Neural-network predictions for known or invented materials (not first-principles results).

- titanite-type TaAlCaO$_{5}$: ML-DFT-r2SCAN ε$_{s}$ 28.5
- chalcopyrite MgGeP$_{2}$, $\mathrm{Sb_{Ge}}$: ML-r2SCAN with HSE06 band edges (remark: further charges may be stable) (0/1-) acceptor level above the valence band 1.88 eV
- ScBO$_{3}$(10$\bar{1}$1) on top of SrZnF$_{4}$(112): ML-r2SCAN+rVV10 with HSE06 band edges hole barrier from ScBO$_{3}$ into SrZnF$_{4}$ 2.09 eV
- La2AlB4Pb2O15 (C2): ML-DFT-r2SCAN rigidity modulus 48.5 GPa